Learned estimates of DFT results for materials that may not exist (not simulated directly):

[ML-r2SCAN shifted to the HSE06 gap] RbSr2PaO5 [Immm]: Abbe number V_d = 41
[ML-r2SCAN+rVV10] amorphous Hf₁₅Si₁₁.₉Al₄.₈Ti₂.₄O₆₅.₉ (remark: a learned potential made the glass): ⟨CN_cation⟩ = 5.1
[ML-r2SCAN+rVV10] Na2PbSnBr6 [R3]: cohesive energy per atom with spin-orbit coupling (SOC) = 2.7 eV atom⁻¹
[ML-DFT-r2SCAN] Zn5Te4Se [P3m1], (11-20) surface: mean in-plane tensile surface stress = 0.3 N/m
[ML-r2SCAN+rVV10 and HSE06] MgMnGa4S8 [P-4, no. 81]: maximum longitudinal piezoelectric stress coefficient = 0.2 C/m²
[ML-r2SCAN with HSE06 band edges] NbSi2/AlN (10-10) Schottky contact (remark: this method failed a lab check): p-type SBH = 3.3 eV
[ML-DFT-r2SCAN] Cu5AuZn2 [I4/mmm, no. 139]: C11 = 206 GPa
[ML-r2SCAN+rVV10] SrCuTe2 [P2_1/c, no. 14], T/K = 300: anharmonic phonon line width in % of frequency (heat-capacity-weighted average) = 4.7